Properties predicted by machine learning for possibly hypothetical materials (not calculations):

With ML-r2SCAN, we obtain for the (310) facet of Mo3Si in P42/nbc a work function φ of 4.31 eV.
Calculations on the (061) facet of In5RhSc6 in Cmmm with an ML model of the study of adsorption in HSE06+D4 (starting from r2SCAN+rVV10's structures) yield an oxygen adsorption energy E_ads at the HSE06-D4 level of -2.98 eV.